These calculated values have been blurred a little, so none is exact

3C-carborundum (space group F-43m, #216), interstitial tungsten (W(i)) diffusion, q=+1, unpaired electrons: 1 / approximate HSE06 / three-dimensional migration energy: 1.75 eV
GaN (gallium(III) nitride), interstitial molybdenum (Mo(i)) diffusion, q=+3, unpaired electrons: 3 / approximate r2SCAN (remark: If the spin changes on the way, to 1 unpaired electrons, the barrier in r2SCAN could be as low as 1.70 eV; If the spin changes on the way, to 1 unpaired electrons, the barrier in HSE06 could be as low as 1.93 eV) / migration energy in the (0 0 1) plane: 1.91 eV
AlN (space group P63mc), Ta migration by the interstitial mechanism, wurtzite, charge +2, unpaired electrons: 1 / approximate r2SCAN / migration energy in the (0 0 1) plane: 1.64 eV
AlAs (aluminium arsenide), interstitial oxygen (O(i)) diffusion, q=0 / approximate HSE06 (remark: The program warned of excitonic_instability at the lowest form or on the highest hop, so an electronic state may not be the lowest) / three-dimensional migration energy: 1.52 eV
ZnTe (space group F-43m), Ge migration by the interstitial mechanism, zinc-blende, charge 0 / approximate HSE06 (remark: The lowest form's or the saddle's largest moves, in the smaller cell and then in HSE06, add up to over 0.8 Å, so HSE06's value is less sure) / three-dimensional migration energy: 0.13 eV
garnet Y3Al5O12 (space group Ia-3d, #230), interstitial copper (Cu(i)) diffusion, q=+2, unpaired electrons: 1 / approximate r2SCAN / migration energy along [1 -1 -1]: 0.28 eV
α-quartz silicon dioxide (space group P3_221, #154), interstitial arsenic (As(i)) diffusion, q=+1, unpaired electrons: 2 / approximate r2SCAN (remark: The lowest form's or the saddle's largest moves, in the smaller cell and then in HSE06, add up to over 0.8 Å, so HSE06's value is less sure) / migration energy along [0 0 1]: 0.17 eV
zircon-type hafnium orthosilicate (space group I4_1/amd, #141), interstitial zirconium (Zr(i)) diffusion, q=+4 / approximate HSE06 / migration energy along [0 0 1]: 1.55 eV
InP (indium(III) phosphide), interstitial hafnium (Hf(i)) diffusion, q=+2 / approximate HSE06 / three-dimensional migration energy: 1.99 eV
ordered ferroelectric hafnium zirconate (space group Pc, #7), interstitial magnesium (Mg(i)) diffusion, q=+2 / approximate r2SCAN / migration energy along [1 0 0]: 2.13 eV
hcp cobalt metal (space group P6_3/mmc, #194), vacancy-assisted diffusion of substitutional tungsten on cobalt sites / approximate r2SCAN / three-dimensional migration energy: 0.95 eV
hexagonal lanthanum(III) oxide (space group P-3m1, #164), interstitial zirconium (Zr(i)) diffusion, q=+2, unpaired electrons: 2 / approximate HSE06 / migration energy in the (0 0 1) plane: 1.39 eV
CdTe (cadmium(II) telluride), interstitial hydrogen (H(i)) diffusion, q=+1 / approximate HSE06 / three-dimensional migration energy: 0.51 eV
Si3N4 (space group P63/m), K migration by the interstitial mechanism, β-phase, charge +1 / approximate r2SCAN / migration energy along [0 0 1]: 0.14 eV
HfO2 (space group P21/c), Y migration by the vacancy mechanism, monoclinic, on Hf's site, paired with a vacancy of Hf, charge -5 / approximate HSE06 (remark: The guest and the vacancy have formal charges of one sign, so they may repel, and be kept together only by the definition) / migration energy along [0 0 1]: 3.15 eV
α-quartz germanium oxide (space group P3_121, #152), interstitial calcium (Ca(i)) diffusion, q=+2 / approximate HSE06 / migration energy along [0 0 1]: 0.22 eV